Machine-learning estimates, not calculations

Fm-3m Rh(111) on I41/amd BaCu2O2(001); ML-estimated r2SCAN+rVV10 (remark: this method failed a lab check: work of separation); work of separation: 1.6 J/m²
I4/mmm Ba2ZrS4(001) on R-3m MgCN2(01-12); ML-estimated r2SCAN+rVV10; work of separation: 0.7 J/m²
I-4 Ti3Ge(110) covered by P63/mmc AlTi4N3(0001); ML-estimated r2SCAN+rVV10; work of separation: 4 J/m²
P63/mmc ScAl3C3(0001) covered by P63/mmc Zn(0001); ML-estimated r2SCAN+rVV10 (remark: this method failed a lab check: work of separation); work of separation: 1.9 J/m²
P63/mmc Nb2AlC(10-10) on Fm-3m NaCl(110); ML-estimated r2SCAN+rVV10 (remark: this method failed a lab check: work of separation); work of separation: 0.5 J/m²
P6/mmm NbB2(0001) on P3121 IrGe4(0001); ML-estimated r2SCAN+rVV10; work of separation: 4.2 J/m²
P63/mmc Hf(0001) covered by P63/mcm Y5Si3(0001); ML-estimated r2SCAN+rVV10; work of separation: 3.1 J/m²
Al(111) on Si2N2O(010) (sinoite structure); ML-estimated r2SCAN+rVV10 (remark: this method failed its lab check); work of separation: 1.9 J/m²
Pm-3n Nb3Te(111) on Pm-3m TmIn3(111); ML-estimated r2SCAN+rVV10; work of separation: 2.6 J/m²
Cmc21 Bi2GeO5(110) covered by Fm-3m Pd(100); ML-estimated r2SCAN+rVV10 (remark: this method failed a lab check: work of separation); work of separation: 1.3 J/m²
P4/mbm RbAlF4(001) covered by Fm-3m YN(100); ML-estimated r2SCAN+rVV10; work of separation: 0.2 J/m²
I41/amd Sn(110) covered by R-3m PdCoO2(0001); ML-estimated r2SCAN+rVV10; work of separation: 3.6 J/m²
P63/mmc Ti3AlC2(0001) covered by Pbam Ru5Si3(100); ML-estimated r2SCAN+rVV10; work of separation: 5 J/m²
Fm-3m InTe(111) covered by P42/mnm IrO2(110); ML-estimated r2SCAN+rVV10; work of separation: 2.1 J/m²
P4/nmm LaSF(001) covered by P213 PtAl(110); ML-estimated r2SCAN+rVV10 (remark: this method failed a lab check: work of separation); work of separation: 1.3 J/m²
P-3m1 Nd2O2Se(01-11) covered by Immm LiC(101); ML-estimated r2SCAN+rVV10; work of separation: 0.9 J/m²
Pm-3m Fe4N(110) covered by I4/mcm W2B(001); ML-estimated r2SCAN+rVV10; work of separation: 5.4 J/m²
I4/mmm Y2BiO2(001) covered by P63/mmc Ta3AlC2(0001); ML-estimated r2SCAN+rVV10; work of separation: 2.9 J/m²
Pm-3m VTc(110) covered by P-3m1 Zr5Te6(10-11); ML-estimated r2SCAN+rVV10; work of separation: 2.1 J/m²
Fm-3m LaSe(100) on P213 PdGa(100); ML-estimated r2SCAN+rVV10; work of separation: 1.6 J/m²
Cmcm InBr(110) covered by P-3m1 PtSe2(0001); ML-estimated r2SCAN+rVV10 (remark: this method failed a lab check: work of separation); work of separation: 0.3 J/m²
Fm-3m NdSb(100) covered by Fm-3m Al(111); ML-estimated r2SCAN+rVV10; work of separation: 1.1 J/m²
orthorhombic perovskite-type CaSnO3(001)/Au(001) interface; ML-estimated r2SCAN+rVV10 (remark: this method failed a lab check: a work of adhesion's change between two substrates); work of separation: 1.1 J/m²
Fd-3m ZnRh2O4(110) covered by P213 CoSi(110); ML-estimated r2SCAN+rVV10 (remark: this method failed a lab check: work of separation); work of separation: 3.2 J/m²